Machine-learning estimates, not calculations

Fm$\bar{3}$m Cu (110) on top of Pnnm FeSe$_2$ (001) was studied in surrogate r2SCAN+rVV10 (remark: this method failed a lab check: work of separation), where its W$_{sep}$ equals 1.88 J/m^2.
I4/m Ti$_5$Se$_4$ (110) on top of P4/mbm Mo$_3$B$_2$ (100) was studied in surrogate r2SCAN+rVV10, where its W$_{sep}$ equals 2.25 J/m^2.
Within surrogate r2SCAN+rVV10, I4$_1$/a BaMoO$_4$ (001) on top of Fm$\bar{3}$m BaO (100) is found to have a W$_{sep}$ of 0.64 J/m^2.
Within surrogate r2SCAN+rVV10, Pm-3n Mo3Ge(111) on Pnma Ca3SiO(110) (remark: this method failed a lab check: work of separation) is found to have a W$_{sep}$ of 1.99 J/m^2.